Learned estimates of DFT results (not calculations):

cubic BP(110) covered by CsCl-type TlCl(110) / ML-r2SCAN+rVV10 (remark: this method failed a lab check) / work of separation 0.57 J/m²
cubic LaAlO3(110) covered by cubic CaO(100) / ML-r2SCAN+rVV10 (remark: this method failed a lab check) / work of separation 0.73 J/m²
α-Pt2Si(101) covered by C15 YRh2(111) / ML-r2SCAN+rVV10 (remark: this method failed a lab check) / work of separation 3.46 J/m²
rhombohedral GaF3(0001) covered by hexagonal InGaO3(11-20) / ML-r2SCAN+rVV10 (remark: this method failed a lab check) / work of separation 1.58 J/m²
tetragonal AgInS2(110) covered by tetragonal Nb21S8(110) / ML-r2SCAN+rVV10 (remark: this method failed a lab check) / work of separation 2.85 J/m²
tetragonal Cu2HgGeS4(110) covered by tetragonal MnAl(201) / ML-r2SCAN+rVV10 (remark: this method failed a lab check) / work of separation 1.92 J/m²
P-3m1 Ho2O2Se(0001) on Pm-3m Mg3NF3(100) / ML-r2SCAN+rVV10 (remark: this method failed a lab check) / work of separation 1.13 J/m²
cubic Si(100) covered by trigonal BeF2(10-10) / ML-r2SCAN+rVV10 (remark: this method failed a lab check) / work of separation 0.94 J/m²
cubic BeSe(110) covered by SnSe(100) (Pnma) / ML-r2SCAN+rVV10 (remark: this method failed a lab check) / work of separation 0.27 J/m²
rhombohedral InSe(0001) covered by cubic ZnGa2O4(100) / ML-r2SCAN+rVV10 (remark: this method failed a lab check) / work of separation 0.40 J/m²
Fm-3m Co(111) on 4H SiC(10-10) / ML-r2SCAN+rVV10 (remark: this method failed a lab check) / work of separation 3.40 J/m²
TiO2(100) (P42/mnm) covered by L12 CuAu3(110) / ML-r2SCAN+rVV10 (remark: this method failed a lab check) / work of separation 0.79 J/m²
hexagonal Mg(10-10) covered by cubic LaH2(111) / ML-r2SCAN+rVV10 (remark: this method failed a lab check) / work of separation 1.11 J/m²
hexagonal Nb3Se4(10-10) covered by cubic BaF2(110) / ML-r2SCAN+rVV10 (remark: this method failed a lab check) / work of separation 0.80 J/m²
hexagonal SrAg5(0001) covered by hexagonal BaAgSb(0001) / ML-r2SCAN+rVV10 (remark: this method failed a lab check) / work of separation 0.99 J/m²
Fm-3m NiSi2(110) on I-42d CuGaS2(110) / ML-r2SCAN+rVV10 (remark: this method failed a lab check) / work of separation 1.10 J/m²
trigonal InSiTe3(0001) covered by rock-salt NdS(100) / ML-r2SCAN+rVV10 (remark: this method failed a lab check) / work of separation 1.05 J/m²
cubic CaO(100) covered by trigonal Co2AlSi2(0001) / ML-r2SCAN+rVV10 (remark: this method failed a lab check) / work of separation 1.09 J/m²
chalcopyrite ZnSnSb2(110) covered by trigonal Sc2C(0001) / ML-r2SCAN+rVV10 (remark: this method failed a lab check) / work of separation 2.28 J/m²
tetragonal Ca3BN3(110) covered by tetragonal BaZrN2(001) / ML-r2SCAN+rVV10 (remark: this method failed a lab check) / work of separation 0.96 J/m²
orthorhombic V2B3(010) covered by fcc Al(100) / ML-r2SCAN+rVV10 (remark: this method failed a lab check) / work of separation 4.05 J/m²
zinc-blende AlSb(110) covered by bcc Na(110) / ML-r2SCAN+rVV10 (remark: this method failed a lab check) / work of separation 0.86 J/m²
chalcopyrite CuAlTe2(110) covered by monoclinic TiO(001) / ML-r2SCAN+rVV10 (remark: this method failed a lab check) / work of separation 1.38 J/m²
CrB-type TaB(001) covered by rhombohedral B(01-12) / ML-r2SCAN+rVV10 (remark: this method failed a lab check) / work of separation 4.64 J/m²